Rough figures, taken from calculations and perturbed at random

{"formula": "bixbyite In2O3", "case": "N occupying one O site and the Si-on-In substitution on neighbouring sites", "xc": "approximate HSE06", "remark": "the host may rearrange around N_O–Si_In(+2)", "transition level above valence band (+3/+2) [eV]": 2.06}